Estimates only: a machine-learned model predicted what each named method would give, and no value below is a calculation or measurement. Some random noise has been added.

The surrogate hybrid DFT (HSE06) number for the neutral binding energy (referenced to the two isolated neutral defects, positive if pairing is favoured) of a single S vacancy in monolayer MoS2 after capturing one palladium atom adsorbed on the sheet is 3.2 eV.
What does surrogate hybrid DFT (HSE06) give for the binding energy (positive if they attract) (between neutral defects) of the Sb_As–Sc_Ga complex in zincblende GaAs? about 0.19 eV.
Within the surrogate hybrid DFT (HSE06) approximation, the pair binding energy (energy cost of separating the pair) for neutral pair from neutral constituents for Cr on B's site next to interstitial Ta in BN (F-43m) takes the value 3.13 eV.
The surrogate hybrid DFT (HSE06) functional places the pair binding energy for a single gold adatom directly beside a single copper adatom in monolayer MoS2 (remark: all defects neutral) at 2.20 eV.
For reference, the surrogate hybrid DFT (HSE06) association energy (neutral pair from neutral constituents, isolated defects minus complex) for Cl on S's site next to Y on Zn's site in zinc-blende ZnS (F-43m) is 0.4 eV.
The surrogate hybrid DFT (HSE06) binding energy of the complex for neutral pair from neutral constituents (positive = bound) for a pair made of Li in an interstitial position and a B-for-Al substitution (Li_i–B_Al) in θ-Al2O3 is about 2.31 eV.
Evaluating the pairing energy for neutral defects (positive if bound) for the W_i-F_As complex in aluminum arsenide with surrogate hybrid DFT (HSE06) gives 1.5 eV.
Note that the surrogate hybrid DFT (HSE06) E_bind for neutral defects (positive if bound) for Cl on O's site next to interstitial Cu in ceria (CeO2) (Fm-3m) is about 0.4 eV.
The predicted binding energy (positive if they attract) (between neutral defects) for the Te_Se-Sc_i associate in zinc-blende ZnSe, using surrogate hybrid DFT (HSE06), is 0.7 eV.
The table lists the surrogate hybrid DFT (HSE06) pair binding energy (neutral pair from neutral constituents, positive means attraction) for the complex formed by a vacant O site and Re on the Sn site in α-tin(II) oxide as 1.2 eV.
Next is Zr-site Sb adjacent to Au in an interstitial position in HfO4Zr (Pc, ordered alloy), where surrogate hybrid DFT (HSE06) puts the E_b for neutral defects (positive means attraction) at 3.6 eV.
